Compound  Symmetry  Case  Theory  Remark  Result
orthorhombic V4Pt2Te  No. 55  -  ML-r2SCAN  -  mass per unit volume 10.5 g/cm3
monoclinic TeCrSe4  No. 12  -  ML-r²SCAN+rVV10  -  L* 72.5
cubic MnMo15  No. 221  -  ML-r2SCAN  -  DOS spin polarization at EF 4 %
orthorhombic NaAl7Cr7Sb8RuO48  No. 35  -  ML-r²SCAN+U  -  Young modulus 302 GPa
tetragonal ThPt2Bi2  No. 129  -  ML-r2SCAN  -  Re εr at 633 nm wavelength 1.8
tetragonal ordered SrSe0.2S0.8  No. 119  S-on-Sr antisite defect  ML-r²SCAN with HSE06 band edges  further charges may be stable  (0/−) defect level below the bottom of the conduction band 1.62 eV
AgRuO3  Pmmm  -  ML-r2SCAN  -  R at the reflectance dip 25.4 %
hexagonal YSc8SnB2  No. 187  -  ML-r2SCAN  -  max. plasma freq. 2.16 eV